Estimates for ideal, clean interfaces

With ML-predicted r2SCAN+rVV10, we obtain for orthorhombic SrNbO3 (010) on top of cubic Pt (110) a work of separation of 3.1 J/m². Calculations on hexagonal NbB2 (0001) on top of orthorhombic Ge2ON2 (110) with ML-predicted r2SCAN+rVV10 (remark: this method failed a lab check: work of separation) yield a work of separation of 3.1 J/m².